Estimates, from a fitted model

For each compound: ML-estimated lattice part of the thermal conductivity [W/(m K)]; ML-estimated mean atomic volume [Å³]
S0.2Se0.8: 1.65, 26.7
Sc3Cu8: 5.2, 14.27
SAgBi [P63/mmc]: 0.486, 25.2
SrNaSbSe3: 0.75, 28.1
Sr3GaAs0.6Sb2.4: 1.07, 32.1
Fe0.01Ru0.99PdSb6 [Im-3]: 1.46, 24.2
Ba2SrMnHgSb4: 0.74, 32.3
Hf1.04Cd0.212Zn0.848As0.9: 3.16, 18.03